Learned estimates of DFT results for real and hypothetical materials (not simulated directly):

ML-r2SCAN+rVV10 run on Y2PtO4 [I4/mmm] finished: bulk modulus B = 174 GPa
ML-r2SCAN+rVV10 with HSE06 band edges run on Cu2CdGeTe2Se2 [Fmm2], Mg on Cu's site, in the growth that favours it most (remark: further charges may be stable) finished: ΔHf (EF = E_VBM + Eg/2) = 0.73 eV
ML-r2SCAN+D4 run on Mo2Si3As3SeS3 [P-6], temperature: 300 finished: κL (avg., isotopically pure, 300 K, r2SCAN-BTE) = 51 W/m-K
ML-DFT-r2SCAN run on ZnBe3O4 [I-42m] finished: bulk modulus B = 203 GPa
ML-r2SCAN+rVV10 with HSE06 band edges run on CuIn3P2S2 [P-4m2], point defect Sn_In, at the allowed chemical potentials that minimize its formation energy (remark: further charges may be stable) finished: ΔHf (EF = E_VBM + Eg/2) = 0.25 eV
ML-DFT-r2SCAN run on Gd2Nb6Cr2As2C7 [C2/m] finished: rigidity modulus = 114 GPa
ML-DFT-r2SCAN run on Na4P4O8N4H4·2H2O(1 0 0) surface [C2/c], from the bulk band edges finished: ionization energy = 5.44 eV
ML-r2SCAN+rVV10 run on Li2CdCl4(2 2 1) surface [Cmmm] finished: E_surf = 0.30 J/m2
ML-DFT-r2SCAN run on Y5Pd2Si19 [P4/mmm] finished: Drude plasma frequency = 3.31 eV
ML-DFT-r2SCAN run on NaReO4 [Cmcm], (110) surface finished: ionization energy = 8.27 eV
ML-DFT-r2SCAN run on Ga2SiO5(1 0 3) surface [P42/mnm] finished: E_surf = 1.05 J/m2
ML-r2SCAN+rVV10 with HSE06 band edges run on Ga4GeO8(20-1)/hexagonal Si3N4(0001) junction finished: band offset VBM(Ga4GeO8) − VBM(Si3N4) = -2.51 eV
an ML model of a dielectric-dependent hybrid + spin-orbit coupling run on β-Ga0.75Al1.25O3–β-Ga0.5Al1.5O3 heterointerface on β-Al0.5Ga1.5O3(010) (remark: this method failed a lab check) finished: band offset CBM(β-Al1.5Ga0.5O3) − CBM(β-Al1.25Ga0.75O3) = 0.18 eV
ML-r2SCAN+rVV10 run on amorphous Pb31S69 (remark: a learned potential made the glass) finished: energy of formation ΔEf = -0.21 eV per atom
ML-r2SCAN+U run on SrBa(SeO4)2 [P-1] finished: effective mass of electrons = 0.57 mₑ
ML-DFT-r2SCAN run on NiSb on a BeTe(001) substrate finished: interfacial energy = 0.95 J/m2
ML-r2SCAN+rVV10 run on melt-quenched amorphous TaAlOxNy (Ta:Al = 59:41, O:N = 54:46) (remark: a learned potential made the glass) finished: energy of formation ΔEf = -2.22 eV per atom
ML-DFT-r2SCAN run on a-SiO2/(Ac,U)Ox/a-HfO2 (Ac:U = 50:50 in the interlayer) (remark: a learned potential made the glass; this method failed a lab check; the HfO2 is largely crystalline) finished: Vth shift = -0.335 V
ML-DFT-r2SCAN run on Ag3Sn on a Si(110) substrate, with interfacial Pt finished: interfacial energy = 0.39 J/m2
ML-r2SCAN+rVV10 with HSE06 band edges run on WO3(010) (monoclinic tungsten trioxide type) with a V(110) overlayer finished: n-type barrier height = -0.13 eV
ML-r2SCAN+rVV10 run on melt-quenched amorphous Al0.21As0.42Te0.13Se0.24 (remark: a learned potential made the glass) finished: energy of formation ΔEf = -0.32 eV per atom
ML-DFT-r2SCAN run on Rb3RuH7 [Fmm2] finished: E_form = -0.32 eV per atom
ML-DFT-HSE06 run on TaSnO4 [C2221] finished: estimated bandgap = 2.77 eV
ML-DFT-r2SCAN run on Na7AsN4 [P42/nmc] finished: effective mass of electrons = 0.31 mₑ